{"compound": "Au4Li2Rb", "space_group": "#123", "method": "ML-r²SCAN", "least unscreened plasma energy over polarisations [eV]": 2.97}
{"compound": "K2VO8Mo2", "space_group": "#100", "method": "ML-r²SCAN+U", "largest atomic moment [μB]": 0.95}
{"compound": "InMg3Sr4", "space_group": "#2", "method": "ML-r²SCAN", "interband ε2 (5 eV)": 2.13}
{"compound": "BiMo2YO9", "space_group": "#20", "method": "ML-r²SCAN", "estimated least direct gap with spin-orbit coupling [eV]": 3.26}
{"compound": "Sr2Ti3Cu2Ge4Ru", "space_group": "#115", "method": "ML-r²SCAN", "elastic constant (C11) [GPa]": 164}
{"compound": "SrZrB2O6", "space_group": "#148", "system": "evaluated at temperature T = 300 K", "method": "ML-r²SCAN", "lattice thermal diffusivity [mm²/s]": 2.16}
{"compound": "Al2Zn2TiSr", "space_group": "#164", "method": "ML-r²SCAN", "Poisson ratio": 0.200}
{"compound": "InAlB2O6", "space_group": "#15", "method": "ML-r²SCAN shifted to the HSE06 gap", "efficiency of an ideal solar cell 0.5 μm thick by direct absorption [%]": 0.0}
{"compound": "Cr2CP", "space_group": "#194", "method": "ML-r²SCAN", "vibrational free energy (1000 K) [meV/atom]": -193}
{"compound": "Ga5Tb3", "space_group": "#62", "method": "ML-r²SCAN", "remark": "probably metallic, and in good metals electrons carry most of the heat", "minimum lattice thermal conductivity [W/(m K)]": 0.615}
{"compound": "Ir2Nb3TiTa5", "space_group": "#148", "method": "ML-r²SCAN", "Curie Weiss temperature [K]": 51}
{"compound": "Rh4Y2P3", "space_group": "#119", "method": "ML-r²SCAN", "interband ε2 (0.75 eV)": 29.8}